Machine-learning estimates, not calculations

diamond-cubic Ge in Fd-3m, Al_Ge-F_Ge pair by surrogate HSE06 => binding energy for Al_Ge(-1) + F_Ge(+2) → Al_Ge–F_Ge(+1) 1.63 eV
β-Ga2O3, Mo-on-Ga substitution with the Li-on-Ga substitution as its nearest neighbour by ML-HSE06 => binding energy of the +2 complex 1.66 eV
monoclinic HfO2, substitutional Be on the Hf site with Be at a site normally held by Hf as its nearest neighbour by ML-predicted HSE06 (remark: shallow levels aren't counted) => CBM-referenced depth of ε(-1/-2) 3.95 eV
4H-SiC, La_C-H_i complex by surrogate HSE06 => binding energy (positive if they attract) (La_C(+1) + H_i(+1) → La_C–H_i(+2)) 1.35 eV
monoclinic ZrO2, -2 state of C_O bound to a nearest-neighbour O vacancy by ML-estimated HSE06 => hopping barrier for long-range diffusion 3.01 eV
zinc-blende GaSb in F-43m, Al substituting for Ga paired with one Al atom in place of a host Ga atom at nearest-neighbour distance by ML-estimated HSE06 => fixed-charge binding energy (q = 0) -0.03 eV
cubic BN, Cl_N-N_i complex by ML-estimated HSE06 (remark: shallow levels aren't counted) => transition level above valence band (+1/-1) 5.27 eV
bixbyite Y2O3, Ba on Y's site next to In on Y's site by ML-HSE06 (remark: shallow levels aren't counted) => ε(-1/-3) above the valence band maximum 5.58 eV
β-Si3N4, C_Si-Li_i pair by surrogate HSE06 => binding energy (positive if they attract) (C_Si(-2) + Li_i(+1) → C_Si–Li_i(-1)) 3.06 eV
GaAs in F-43m, Bi interstitial [+1], zinc-blende by ML-predicted r2SCAN => migration enthalpy 1.14 eV
molybdenite (MoS2) in P63/mmc, manganese in place of one molybdenum atom next to zinc at a molybdenum site by ML-estimated HSE06 => neutral complex dissociation energy 0.79 eV
hafnon, HfSiO4, nearest-neighbour configuration of Ti on the Si sublattice and the Sr_Hf substitutional defect by ML-predicted HSE06 (remark: shallow levels aren't counted) => transition level above valence band (+2/+1) 0.02 eV
α-quartz SiO2, extra Si atom between lattice sites paired with Zr on the Si sublattice at nearest-neighbour distance by estimated HSE06 => binding energy evaluated at the valence band's top 0.66 eV
wurtzite AlN, extra Mn atom between lattice sites in the first coordination shell of one As atom in place of a host N atom by ML-predicted HSE06 => binding energy, neutral complex from neutral partners 0.34 eV
HfZrO4 in Pc, Ca_Hf-K_Hf pair, an ordered alloy by ML-estimated HSE06 (remark: shallow levels aren't counted) => ε(-1/-3) above the valence band maximum 1.6 eV
α-Al2O3, interstitial Cu next to interstitial Mn by ML-predicted HSE06 (remark: shallow levels aren't counted) => thermodynamic +5/+4 level above the valence band 1.07 eV
zinc-blende ZnS, first-neighbour pair formed by the Cr interstitial and C substituting for S by surrogate HSE06 => binding energy associated with C_S(-2) + Cr_i(0) → C_S–Cr_i(-2) 0.7 eV
B4 ZnO, nearest-neighbor pair of an extra, interstitial Cu atom and Na at a Zn site by ML-estimated HSE06 => binding energy for E_F pinned at the conduction band's bottom 0.87 eV
silicon, C_i-Na_i pair by surrogate HSE06 => binding energy for C_i(0) + Na_i(+1) → C_i–Na_i(+1) 0.64 eV
α-GaN, Hf on Ga's site next to interstitial Be by ML-HSE06 => binding energy (Fermi level at the conduction band's bottom) -0.18 eV
C in Fd-3m, Lu migration by the vacancy mechanism, diamond-cubic, on C's site, paired with a vacancy of C, charge -1 by ML-predicted r2SCAN => diffusion barrier 9.42 eV